# Neural-network predictions for real and hypothetical materials (not calculations)

Calculations on melt-quenched amorphous BiInTaHfOx (Bi:In:Ta:Hf = 55:22:18:5) with ML-r2SCAN+rVV10 (remark: a learned potential made the glass) yield a mass density of 8.2 g/cc. With ML-r2SCAN+rVV10, we obtain for melt-quenched amorphous SnLuSiOx (Sn:Lu:Si = 45:36:19) (remark: a learned potential made the glass) a mass density of 6.8 g/cc. Calculations on melt-quenched amorphous boron hafnium zirconium oxide (Hf/(B+Hf+Zr) = 0.15, Zr/(B+Hf+Zr) = 0.07) with ML-r2SCAN+rVV10 (remark: a learned potential made the glass) yield a mass density of 3.5 g/cc. With ML-r2SCAN+rVV10, we obtain for melt-quenched amorphous indium aluminum gallium oxide (Al/(In+Al+Ga) = 0.34, Ga/(In+Al+Ga) = 0.2) (remark: a learned potential made the glass) a mass density of 5.4 g/cc. Calculations on amorphous Sr80Al20 with ML-r²SCAN (remark: a learned potential made the glass) yield a mass density of 3.1 g/cc. Calculations on melt-quenched amorphous SiBZnOx (Si:B:Zn = 61:24:15) with ML-r2SCAN+rVV10 (remark: a learned potential made the glass) yield a mass density of 2.5 g/cc. With ML-r2SCAN+rVV10, we obtain for melt-quenched amorphous Al-Sc-Zr-Si-O-N (cation ratio Al:Sc:Zr:Si = 41:26:22:11, N/(N+O) = 0.46) (remark: a learned potential made the glass) a mass density of 3.9 g/cc. With ML-r2SCAN+rVV10, we obtain for amorphous Si86B9Ca5 oxynitride with 43% N (remark: a learned potential made the glass) a mass density of 2.6 g/cc. With ML-r2SCAN+rVV10, we obtain for amorphous Sn47Zn41Ga12 oxide (remark: a learned potential made the glass) a mass density of 6.2 g/cc. Calculations on amorphous Li82Fe18 oxide with ML-r2SCAN+rVV10 (remark: a learned potential made the glass) yield a mass density of 3.0 g/cc. Calculations on melt-quenched amorphous Ge–Sb–Se (10 at.% Ge, 34 at.% Sb and 56 at.% Se) with ML-r2SCAN+rVV10 (remark: a learned potential made the glass) yield a mass density of 5.1 g/cc. With ML-r2SCAN+rVV10, we obtain for melt-quenched amorphous AlYHfSiOx (Al:Y:Hf:Si = 35:34:24:7) (remark: a learned potential made the glass) a mass density of 5.6 g/cc. Calculations on amorphous Nb74Cr26 oxide with ML-r2SCAN+rVV10 (remark: a learned potential made the glass) yield a mass density of 4.2 g/cc. Calculations on melt-quenched amorphous TiSrZrNbOx (Ti:Sr:Zr:Nb = 49:27:15:9) with ML-r2SCAN+rVV10 (remark: a learned potential made the glass) yield a mass density of 4.4 g/cc. Calculations on melt-quenched amorphous Si–Sb–S (19 at.% Si, 41 at.% Sb and 40 at.% S) with ML-r2SCAN+rVV10 (remark: a learned potential made the glass) yield a mass density of 3.8 g/cc. Calculations on a-Fe–Si–B (61 at.% Fe, 8 at.% Si and 31 at.% B) with ML-r²SCAN (remark: a learned potential made the glass) yield a mass density of 6.8 g/cc. With ML-r2SCAN+rVV10, we obtain for melt-quenched amorphous As–Te–Se (11 at.% As, 19 at.% Te and 70 at.% Se) (remark: a learned potential made the glass) a mass density of 4.6 g/cc. Calculations on melt-quenched amorphous La-Ti-O-N (cation ratio La:Ti = 81:19, N/(N+O) = 0.64) with ML-r2SCAN+rVV10 (remark: a learned potential made the glass) yield a mass density of 5.9 g/cc. With ML-r2SCAN+rVV10, we obtain for melt-quenched amorphous silicon zirconium oxide (Zr/(Si+Zr) = 0.32) (remark: a learned potential made the glass) a mass density of 3.1 g/cc. With ML-r2SCAN+rVV10, we obtain for melt-quenched amorphous Ge–B–Se–S (31 at.% Ge, 16 at.% B, 30 at.% Se and 23 at.% S) (remark: a learned potential made the glass) a mass density of 3.7 g/cc. With ML-r2SCAN+rVV10, we obtain for melt-quenched amorphous Si-B-Al-O-N (cation ratio Si:B:Al = 78:13:9, N/(N+O) = 0.25) (remark: a learned potential made the glass) a mass density of 2.4 g/cc. Calculations on amorphous Fe89Zr7P4 with ML-r²SCAN (remark: a learned potential made the glass) yield a mass density of 7.5 g/cc. With ML-r2SCAN+rVV10, we obtain for melt-quenched amorphous As–Se–S (3 at.% As, 31 at.% Se and 66 at.% S) (remark: a learned potential made the glass) a mass density of 2.8 g/cc. With ML-r2SCAN+rVV10, we obtain for amorphous P64Si21Ti11Bi4 oxide (remark: a learned potential made the glass) a mass density of 2.8 g/cc. Calculations on amorphous Co62Ti27Ni11 with ML-r²SCAN (remark: a learned potential made the glass) yield a mass density of 7.7 g/cc. Calculations on melt-quenched amorphous InSiWOx (In:Si:W = 41:36:23) with ML-r2SCAN+rVV10 (remark: a learned potential made the glass) yield a mass density of 5.1 g/cc. Calculations on melt-quenched amorphous BHfZrTaOx (B:Hf:Zr:Ta = 37:35:16:12) with ML-r2SCAN+rVV10 (remark: a learned potential made the glass) yield a mass density of 6.2 g/cc. With ML-r2SCAN+rVV10, we obtain for amorphous Ag23Ti25Se52 (remark: a learned potential made the glass) a mass density of 5.8 g/cc. Calculations on amorphous Al74Ge26 oxide with ML-r2SCAN+rVV10 (remark: a learned potential made the glass) yield a mass density of 3.7 g/cc. With ML-r2SCAN+rVV10, we obtain for melt-quenched amorphous lanthanum aluminum oxide (Al/(La+Al) = 0.5) (remark: a learned potential made the glass) a mass density of 5.0 g/cc. Calculations on amorphous Si77Mg23 oxide with ML-r2SCAN+rVV10 (remark: a learned potential made the glass) yield a mass density of 2.4 g/cc. With ML-r2SCAN+rVV10, we obtain for melt-quenched amorphous hafnium boron oxide (B/(Hf+B) = 0.08) (remark: a learned potential made the glass) a mass density of 9.1 g/cc.